# ML estimates for real and hypothetical materials

[ML-r²SCAN with HSE06 band edges] Al2V4O13 (No. 12), Si-for-Al substitution, at the defect's most favorable μ limit (remark: further charges may be stable): defect formation energy at mid-gap = -0.06 eV
[ML-r²SCAN+rVV10] CoCr2O4 (110) (Fd-3m)/CdS (11-20) (P6_3mc) (remark: this method failed a lab check): ideal work of separation (W_sep) = 1.02 J m⁻²